# Estimates from a network trained on simulations for known or invented materials (not simulated directly)

Within ML-r2SCAN with HSE06's shift, Ge₂₃Sb₂₂Te₅₅ glass (remark: a learned potential made the glass; this method failed a lab check) is found to have an estimated Tauc band gap of 0.54 eV. amorphous Sb19Te24Se57 was studied in ML-r2SCAN with HSE06's shift (remark: a learned potential made the glass; this method failed a lab check), where its estimated Tauc band gap equals 0.93 eV.